junction between Al0.4375Ga0.5625As0.375P0.625 and Zn0.9375Mg0.0625S0.125Se0.875 on a (001) GaAs substrate by ML-HSE06 + SOC (remark: this method failed a lab check) → conduction band step from the first layer to the second layer -0.1 eV
Al0.0625Ga0.9375Sb/In0.375Al0.625As0.6875Sb0.3125 on GaSb(110) by ML-HSE06 + SOC (remark: this method failed a lab check) → conduction band step from the first layer to the second layer -0.2 eV
junction between InP and In0.8125Al0.1875As0.3125Sb0.6875 on a (110) InP substrate by ML-HSE06 + SOC (remark: this method failed a lab check) → conduction band step from the first layer to the second layer 0.1 eV
junction between In0.8125Al0.1875As0.125P0.875 and Hg0.625Mg0.375S0.75Te0.25 on a (001) Ga0.25Al0.75As substrate by ML-HSE06 + SOC (remark: this method failed a lab check) → conduction band step from the first layer to the second layer -0.8 eV
junction between CdSe1−xTex (x = 0.5) and CdSe1−xTex (x = 0.625) on a (110) MgTe substrate by ML-HSE06 + SOC (remark: this method failed a lab check) → conduction band step from the first layer to the second layer 0.1 eV
junction between AlxGa1−xSb (x = 0.75) and In0.0625Ga0.9375As0.125Sb0.875 on a (001) GaSb substrate by ML-HSE06 + SOC (remark: this method failed a lab check) → conduction band step from the first layer to the second layer -0.7 eV
In0.125Al0.6875Ga0.1875N/GaN on In0.125Ga0.875N(10−10) by ML-HSE06 + SOC (remark: this method failed a lab check) → conduction band step from the first layer to the second layer -0.4 eV
In0.1875Ga0.8125N/Al0.5625Ga0.4375N on Al0.0625Ga0.9375N(0001) by ML-HSE06 + SOC (remark: this method failed a lab check) → conduction band step from the first layer to the second layer 1.2 eV
In0.0625Ga0.9375N/GaN on Al0.1875Ga0.8125N(0001) by ML-HSE06 + SOC (remark: this method failed a lab check) → conduction band step from the first layer to the second layer 0.2 eV
junction between Zn0.125Cd0.875S0.25Se0.75 and In0.4375Al0.5625As0.1875Sb0.8125 on a (001) GaP0.1875Sb0.8125 substrate by ML-HSE06 + SOC (remark: this method failed a lab check) → conduction band step from the first layer to the second layer 1.0 eV
Al0.0625Ga0.9375As0.375P0.625/AlAs0.5625P0.4375 on Al0.375Ga0.625As(110) by ML-HSE06 + SOC (remark: this method failed a lab check) → conduction band step from the first layer to the second layer -0.2 eV
junction between InxAl1−xAs (x = 0.9375) and In0.375Al0.625As0.5625Sb0.4375 on a (001) GaSb substrate by ML-HSE06 + SOC (remark: this method failed a lab check) → conduction band step from the first layer to the second layer 0.9 eV